A fitted model's guesses for known or invented materials (not first-principles results)

ML-HSE06 with spin–orbit coupling predicts that the AlxGa1−xP (x = 0.5)/In0.8125Al0.1875As0.5P0.5 heterojunction, strained to GaAs0.375P0.625 (001) (remark: this method failed a lab check) has a conduction band offset (In0.8125Al0.1875As0.5P0.5 relative to Al0.5Ga0.5P) of -0.16 eV.

ML-HSE06 with spin–orbit coupling gives the GaSb/In0.4375Al0.4375Ga0.125As heterojunction, strained to In0.375Al0.625As (001) (remark: this method failed a lab check) a conduction band offset (In0.4375Al0.4375Ga0.125As relative to GaSb) of -0.39 eV.

ML-HSE06 with spin–orbit coupling predicts that the In0.0625Al0.6875Ga0.25As/InxGa1−xP (x = 0.625) heterojunction, strained to InP (001) (remark: this method failed a lab check) has a conduction band offset (In0.625Ga0.375P relative to In0.0625Al0.6875Ga0.25As) of -0.34 eV.

ML-HSE06 with spin–orbit coupling gives InAs/In0.75Al0.25As0.375Sb0.625 on GaSb(001) (remark: this method failed a lab check) a conduction band offset (In0.75Al0.25As0.375Sb0.625 relative to InAs) of 0.66 eV.

ML-HSE06 with spin–orbit coupling gives the In0.3125Ga0.6875As0.25Sb0.75/AlAs1−xSbx (x = 0.9375) heterojunction, strained to InP (001) (remark: this method failed a lab check) a conduction band offset (AlAs0.0625Sb0.9375 relative to In0.3125Ga0.6875As0.25Sb0.75) of 0.33 eV.

ML-HSE06 with spin–orbit coupling gives the Al0.1875Ga0.8125As0.4375P0.5625/HgxMg1−xS (x = 0.125) heterojunction, strained to Si (001) (remark: this method failed a lab check) a conduction band offset (Hg0.125Mg0.875S relative to Al0.1875Ga0.8125As0.4375P0.5625) of -0.28 eV.

ML-HSE06 with spin–orbit coupling gives the In0.25Ga0.75As0.3125P0.6875/InxAl1−xAs (x = 0.1875) heterojunction, strained to GaAs (001) (remark: this method failed a lab check) a conduction band offset (In0.1875Al0.8125As relative to In0.25Ga0.75As0.3125P0.6875) of 0.02 eV.

ML-HSE06 with spin–orbit coupling gives the ZnxCd1−xSe (x = 0.6875)/In0.5Al0.0625Ga0.4375As heterojunction, strained to Zn0.75Cd0.25Se (001) (remark: this method failed a lab check) a conduction band offset (In0.5Al0.0625Ga0.4375As relative to Zn0.6875Cd0.3125Se) of -0.21 eV.